ML estimates for materials that may not exist.

SbIn7Al24O48 (P1) by ML-HSE06 → estimated energy gap 2.93 eV
amorphous Hf51Mg37B12 oxynitride with 45% N by ML-r²SCAN+rVV10 (remark: a learned potential made the glass) → formation energy per atom -2.45 eV/atom